Machine-learning estimates, not calculations

Q: What does ML-estimated r2SCAN+rVV10 give for P63/mmc AuSn(10-11) on Pmmn TaNi3(010)?
A: The ideal work of separation (W_sep) is 3.57 J m⁻².

Task: estimate the ML-estimated r2SCAN+rVV10 result for CuRhO2(10-14) on XeF2(101).
Answer: ideal work of separation (W_sep) 0.46 J m⁻²

Task: estimate the ML-estimated r2SCAN+rVV10 result for ThRh3(111) on RuAl(110).
Answer: ideal work of separation (W_sep) 3.93 J m⁻²

Q: What does ML-estimated r2SCAN+rVV10 give for Ta2C(01-11) on Ir2P(100)?
A: The ideal work of separation (W_sep) is 5.88 J m⁻².